Machine-learning estimates, not calculations

monoclinic HfO2 (P21/c), interstitial F next to interstitial N by ML-estimated hybrid DFT (HSE06) => Eb for Fermi level at the conduction band minimum (isolated defects minus complex) -0.1 eV